Approximate values: calculated results with some random noise added.

The approximate r2SCAN number for the energy relative to the main interface site (in place of Si, in the third atomic layer of Si) of C_Ge or C_Si at the Si0.75Ge0.25/Si(110) interface (1.19×10¹⁴ cm⁻²) (remark: the alloy is an ordered stand-in) is about 0.1 eV.
What does approximate PBE0 give for the binding energy (positive if they attract) (Al_Si(-1) + Ti_Si(-1) → Al_Si–Ti_Si(-2)) of an aluminum-for-silicon substitution adjacent to a titanium-for-silicon substitution in beta-silicon nitride? about -0.75 eV.
Method: approximate r2SCAN+rVV10 with HSE06 band edges; property: conduction offset (film less substrate); structure: a CdSnP2(110) (I-42d)/KN3(112) (I4/mcm) heterostructure; value: -2.20 eV.
For reference, the approximate HSE06 binding energy (positive if they attract) (between neutral defects) for antisite carbon on the silicon sublattice adjacent to a gallium-for-silicon substitution in 4H-silicon carbide is -0.07 eV.
Within approximate r2SCAN, the segregation energy (from the interior of Si) for Ge_Si at the GaP/Si(001) heterointerface (0.84×10¹⁴ cm⁻²) comes to about 0.0 eV.
Here the conduction offset (film less substrate) for a Nd2O2S(0001) (P-3m1)/Ca4As2O(101) (I4/mmm) heterostructure (remark: 4f levels left out) is given by approximate r2SCAN+rVV10 with HSE06 band edges as -0.01 eV.
Using approximate HSE06 (Ansatz, on a learned potential's structure, coarse mesh), we find that the segregation energy per defect for the O-doped Ru (11-22) GB (interstitial site 3) is about -0.35 eV.
Going by approximate HSE06, the metastable transition level below conduction band (+1/0) for a fluorine-for-nitrogen substitution adjacent to an indium-for-gallium substitution in gallium nitride should be about 1.52 eV.
The segregation energy per defect obtained with approximate r2SCAN for a Σ3(111) grain boundary in Cu, second form, with C in hole 1, in a 6-fold cell is about -0.29 eV.
Checked the approximate r2SCAN binding energy (positive if they attract) (Ca_Hf(-2) + Cu_i(+1) → Ca_Hf–Cu_i(-1)) for a calcium-for-hafnium substitution adjacent to the copper interstitial in m-hafnia and got 0.68 eV.
Entry for migration of the Ti_Cu–V_Cu pair in copper: approximate r2SCAN solute-vacancy binding energy (positive if they attract) = about -0.08 eV.
Turning to Li (interstitial) at the boundary between the Si0.5Ge0.5 layer and the underlying Si(001) (1.69×10¹⁴ cm⁻²) (remark: the alloy is an ordered stand-in), the approximate HSE06 segregation energy (from the interior of Si) amounts to -0.09 eV.
According to approximate HSE06, the energy relative to the main interface site (in place of Ge, in the first atomic layer of Ge) for Ga in place of Ge or Si at the interface of Ge on Si(111) (1.95×10¹⁴ per cm²) equals 0.0 eV.
We consider a calcium-for-gallium substitution adjacent to the beryllium interstitial in gallium nitride, for which the approximate r2SCAN binding energy (positive if they attract) (Ca_Ga(-1) + Be_i(+2) → Ca_Ga–Be_i(+1)) is about 1.6 eV.
For the segregation energy from the bulk for the arsenic impurity occupying silicon site 2 in plane 4, surrounded by 4 Si, at an amorphous Co0.50Si0.50 contact on silicon (sample 2), the approximate r2SCAN (VASP, unrelaxed) value is -0.5 eV.
Turning to Be migration by the vacancy mechanism in In2O3 (Ia-3, bixbyite, on In's site, paired with a vacancy of In, charge -4) (remark: The guest and the vacancy have formal charges of one sign, so they may repel, and be kept together only by the definition), the approximate HSE06 top of the highest hop in which the guest moves amounts to about 0.97 eV.
At the approximate HSE06 level, the transition level above valence band (+1/0) for a scandium-for-cerium substitution adjacent to an oxygen vacancy in fluorite cerium dioxide (remark: a lower state of Sc_Ce–v_O(0) may be missing) is 2.8 eV.
